Approximate values from a learned model for materials that may not exist (not calculations):

When Y3Mo on amorphous HfO2 is calculated with ML-r2SCAN (remark: a learned potential made the glass; this method failed a lab check), the effective work function is 3.3 eV. We ran ML-r2SCAN with HSE06 band edges on the Ni3Si/BP(001) metal-semiconductor junction (remark: this method failed a lab check) and found that its electron barrier is 1.3 eV. When the (001) surface of Ca3SrGe2O8 in P21/c is calculated with ML-r2SCAN, the ionization energy is 5.0 eV. When Pt3Ni12Ga16Al2Sc7 in I-4, tetragonal is calculated with ML-r2SCAN (remark: without LO-TO splitting), the top optical phonon is 321 cm-1. We ran ML-HSE06 + spin-orbit coupling on Zn0.5625Cd0.4375Se/Cd0.1875Mg0.8125S0.5625Se0.4375 on InP(001) (remark: this method failed a lab check) and found that its hole barrier from the first layer into the second is 0.9 eV. When ZnAs2F2 in R-3m, rhombohedral is calculated with ML-HSE06 with spin-orbit coupling where it matters, over all directions, the mean electron mass is 0.3 m_e. When RhIr3Ge4 in P-62m is calculated with ML-r2SCAN, the shear modulus is 75 GPa. When RhPdCu2La6Sr6 in R-3m, rhombohedral is calculated with ML-r2SCAN, the plasma frequency is 2.0 eV. We ran ML-r2SCAN on CeFr2F6 in Fm-3m, cubic and found that its bulk modulus is 21 GPa. We ran ML-r2SCAN+rVV10 on the SnInLi5(11-20) surface in R3m, rhombohedral and found that its work function is 3.6 eV. We ran ML-r2SCAN on silicon lanthanum strontium oxynitride glass (Si0.55La0.4Sr0.05O1.361N0.259) (remark: a learned potential made the glass) and found that its formation energy is -3.0 eV/atom. When AlN(11-20) covered by Mn3Ga(001) is calculated with ML-r2SCAN+rVV10 with HSE06 band edges (remark: this method failed a lab check), the electron barrier is 2.7 eV.